Crystal  Space group  Case  Theory  Remark  Result
monoclinic SmNi7MoO13  Cm  -  ML-r2SCAN+U  without LO-TO splitting  highest zone-center phonon 741 cm-1
monoclinic Ni5SeCo4  C2/m  -  ML-r²SCAN  -  shear modulus 73 GPa
Hf2TiC3  P-3m1  (10-12) surface  ML-BEEF-vdW, on RPBE's structures  -  adsorption energy of H by BEEF-vdW -0.54 eV
amorphous In13.8Al11.9Sn8.1Ga4.6O61.6  -  -  ML-r2SCAN+rVV10  a learned potential made the glass  Young's modulus 124 GPa
Cu3Au(111)–ML BiOI interface  -  -  ML-r2SCAN+rVV10 with HSE06 band edges  this method failed a lab check  electron barrier -0.45 eV
monoclinic Cs11Sc2Tl4Bi3Cl30(100)  C2/c  -  ML-r2SCAN+rVV10  -  ionization potential 5.83 eV
Sc15HfO32  P1  -  ML-r2SCAN+U and HSE06  -  electronic permittivity 4.28
amorphous Si23.6Sc13.8O51.9N10.6  -  -  an ML model of a learned potential  -  density 2.90 g/cm³
monoclinic La2PdO5(11-2)  C2/c  -  ML-r²SCAN  -  surface energy 0.97 J/m2
TiMoCu  Pm  -  ML-r²SCAN  -  formation energy -0.07 eV/atom
ZrSiSe–ML HfS2 interface  -  -  ML-r2SCAN+rVV10  -  unrelaxed work of separation 0.25 J/m²
K(110)/MgWO4(010) (wolframite type) interface  -  -  ML-r2SCAN+rVV10  this method failed a lab check  work of separation 0.52 J/m²
orthorhombic Ba3MoBi3  Cmce  -  ML-HSE  -  estimated band gap 0.00 eV
CaTiO3(100) with a NdZn(110) overlayer  -  -  ML-r2SCAN+rVV10  this method failed a lab check  work of separation 1.90 J/m²
Hf(0001)–ML MoS2 interface  -  -  ML-r2SCAN+rVV10  -  unrelaxed work of separation 3.23 J/m²
Cu3TaS4(110) with a Nb3Ge(110) overlayer  -  -  ML-r2SCAN+rVV10  this method failed a lab check  work of separation 2.81 J/m²